- Ni2TiGa (Fm-3m): ML-r²SCAN Fermi-level spin polarization magnitude 10 %
- Mg2IrAl (P63/mmc): ML-r²SCAN reflectivity for light of wavelength 650 nm 45 %
- MnScAlS4 (Imma): ML-r²SCAN shifted to the HSE06 gap direct optical absorption onset E_onset at 1 μm⁻¹ 2.4 eV
- NaBa4B3N6 (Im-3m): ML-HSE06 estimated smallest valence-to-conduction band separation at the same k-point 3.5 eV
- YRhO3 (P-42m): ML-r²SCAN magnetization M 0.00 μ_B/atom
- Mg2(PO4)Cl (Pna21): ML-HSE06 electronic polarisability 9 Å³ per formula unit
- ScAs3O9 (Cc): ML-r²SCAN electronic band gap at the r2SCAN level without SOC 4.2 eV
- MoF5 (P-1): ML-r²SCAN+U+rVV10 separation between the lowest conduction band and the next one of the same spin 0.0 eV